Surrogate-model predictions

1. cubic Pd3Sn (100)/cubic YP (100): ML-predicted r2SCAN+rVV10 interfacial work of separation 2.78 J/m^2
2. I4/m Ta4N5(100) on Pnnm PtGe2(010): ML-predicted r2SCAN+rVV10 interfacial work of separation 1.97 J/m^2
3. trigonal Ta2C (10-10)/rhombohedral GaBO3 (10-11): ML-predicted r2SCAN+rVV10 (remark: this method failed a lab check: work of separation) interfacial work of separation 2.95 J/m^2
4. B2 TbMg (110)/hexagonal CuScO2 (11-20): ML-predicted r2SCAN+rVV10 (remark: this method failed a lab check: work of separation) interfacial work of separation 1.96 J/m^2
5. orthorhombic SrZnO2 (100)/hexagonal K3As (0001): ML-predicted r2SCAN+rVV10 interfacial work of separation 1.07 J/m^2
6. rhombohedral CaCN2 (01-12)/tetragonal CuAlS2 (110): ML-predicted r2SCAN+rVV10 interfacial work of separation 1.25 J/m^2
7. tetragonal Ti4O5 (001)/hexagonal Zr (0001): ML-predicted r2SCAN+rVV10 interfacial work of separation 3.28 J/m^2
8. hexagonal ScB2 (10-11)/cubic TiC (100): ML-predicted r2SCAN+rVV10 interfacial work of separation 2.89 J/m^2
9. Fm-3m Cs2GeF6(111) on Fm-3m BaS(100): ML-predicted r2SCAN+rVV10 interfacial work of separation 0.23 J/m^2
10. tetragonal CsN3 (110)/α-Li3N (10-10): ML-predicted r2SCAN+rVV10 interfacial work of separation 0.32 J/m^2
11. orthorhombic LaScO3 (100)/cubic MnS (100): ML-predicted r2SCAN+rVV10 interfacial work of separation 0.96 J/m^2
12. orthorhombic Ag3Sn (100)/C15 PrMg2 (111): ML-predicted r2SCAN+rVV10 interfacial work of separation 1.97 J/m^2
13. cubic ZrRu (110)/spinel Mg2GeO4 (110): ML-predicted r2SCAN+rVV10 (remark: this method failed a lab check: work of separation) interfacial work of separation 2.96 J/m^2
14. orthorhombic PtSi (011)/WC-type ZrTe (10-11): ML-predicted r2SCAN+rVV10 interfacial work of separation 2.47 J/m^2
15. Fd-3m Pd13Te3(111) on P63/mmc Ti2AlC(0001): ML-predicted r2SCAN+rVV10 interfacial work of separation 4.3 J/m^2
16. Fm-3m Rh(110) on Fm-3m NaCl(100): ML-predicted r2SCAN+rVV10 (remark: this method failed a lab check: work of separation) interfacial work of separation 0.83 J/m^2